Crystal  Space group  Functional  Estimated energy gap [eV]
LiZnBO3  P-1  ML-r2SCAN+rVV10  4.15
RhTa  C222  ML-r²SCAN  0.00
PSbO5  Cc  ML-r2SCANh  4.28
Ca7Si10SnAu6  R3c  ML-r²SCAN  0.00
LaNi3Zn2  P6/mmm  ML-r²SCAN  0.00
Re2Co2NbHfSi3C3  Pm  ML-r²SCAN  0.00
V3PtN  Pm-3m  ML-r²SCAN  0.00
CoAl4Ti3Ge8  P321  ML-r²SCAN  0.00
Ni3NaP8  R-3  ML-r²SCAN  0.00
FeSr4TeO2F6  P1  ML-r2SCAN+U  1.64
SnIn9Ca2  P4/mmm  ML-r²SCAN  0.00
Ba3GeS4  Pmn2_1  ML-r2SCAN+rVV10  2.22